Machine-learning estimates, not calculations

{"compound": "hexagonal Er(0001)/cubic HoRh(111)", "method": "surrogate r2SCAN+rVV10", "ideal work of separation (W_sep) [J m-2]": 3.2}
{"compound": "Fm-3m ThSe(100) on F-43m BAs(110)", "method": "surrogate r2SCAN+rVV10", "remark": "this method failed a lab check: work of separation", "ideal work of separation (W_sep) [J m-2]": 1.57}
{"compound": "tetragonal Zr2Si(001)/cubic BaNbO3(100)", "method": "surrogate r2SCAN+rVV10", "ideal work of separation (W_sep) [J m-2]": 2.97}
{"compound": "hexagonal NbSi2(0001)/hexagonal Mg(0001)", "method": "surrogate r2SCAN+rVV10", "ideal work of separation (W_sep) [J m-2]": 2.06}